| Crystal | Theory | Remark | Result |
|---|---|---|---|
| C2/m Ga4GeO8(001)/Pmc21 InGaN2(010) [wurtzite (10-10)] | ML-r2SCAN+rVV10 with HSE06 band edges | - | valence band lineup (Ga4GeO8 measured from InGaN2) -1.81 eV |
| P-3m1 SnS2(0001)/Fd-3m ZnAl2S4(100) | ML-r2SCAN+rVV10 with HSE06 band edges | - | valence band lineup (SnS2 measured from ZnAl2S4) 0.31 eV |
| P42/nmc ZrO2(100)/Pm-3m BaSnO3(100) | ML-r2SCAN+rVV10 with HSE06 band edges | - | valence band lineup (ZrO2 measured from BaSnO3) -0.27 eV |
| R-3m Bi2Te3(0001)/R-3 CaPtF6(12-32), fit 2 | ML-r2SCAN+rVV10 with HSE06 band edges | - | valence band lineup (Bi2Te3 measured from CaPtF6) 3.44 eV |
| R-3c Al2O3(01-12)/Fdd2 PtF4(010) | ML-r2SCAN+rVV10 with HSE06 band edges | - | valence band lineup (Al2O3 measured from PtF4) -0.25 eV |
| F-43m ScPdSb(110) on I41/amd HfSiO4(101) | ML-r2SCAN+rVV10 with HSE06 band edges | - | valence band lineup (ScPdSb measured from HfSiO4) 4.86 eV |
| R-3m GaGeTe(0001)/I4/mmm Li2CN2(101) | ML-r2SCAN+rVV10 with HSE06 band edges | - | valence band lineup (GaGeTe measured from Li2CN2) 0.65 eV |
| Fm-3m MgO(100)/R3m InGaZnO4(11-20) | ML-r2SCAN+rVV10 with HSE06 band edges | - | valence band lineup (MgO measured from InGaZnO4) -0.11 eV |
| Fm-3m SrSe(100)/P43212 Cu2S(101) | ML-r2SCAN+rVV10 with HSE06 band edges | - | valence band lineup (SrSe measured from Cu2S) -0.52 eV |
| F-43m AlSb(100) on Pnma SrV2O6(100) | ML-r2SCAN+rVV10 with HSE06 band edges | - | valence band lineup (AlSb measured from SrV2O6) 3.49 eV |
| P42/ncm AuBr(001)/F-43m NdPdBi(110) | ML-r2SCAN+rVV10 with HSE06 band edges | 4f levels left out | valence band lineup (AuBr measured from NdPdBi) -1.55 eV |
| C2/m SrBi2O4(100)/Fd-3m Ge(100) | ML-r2SCAN+rVV10 with HSE06 band edges | - | valence band lineup (SrBi2O4 measured from Ge) -2.75 eV |
| F-43m AlSb(110)/Fm-3m SrO(100) | ML-r2SCAN+rVV10 with HSE06 band edges | - | valence band lineup (AlSb measured from SrO) 2.52 eV |
| P-3m1 SrZn2As2(10-11) on R3m GeTe(11-20), fit 2 | ML-r2SCAN+rVV10 with HSE06 band edges | - | valence band lineup (SrZn2As2 measured from GeTe) 0.34 eV |
| F-43m AlSb(100)/I-42d CdSnAs2(100), fit 3 | ML-r2SCAN+rVV10 with HSE06 band edges | - | valence band lineup (AlSb measured from CdSnAs2) 0.00 eV |
| R-3m Bi2GeTe4(0001)/R-3m BaSiF6(11-20) | ML-r2SCAN+rVV10 with HSE06 band edges | - | valence band lineup (Bi2GeTe4 measured from BaSiF6) 5.24 eV |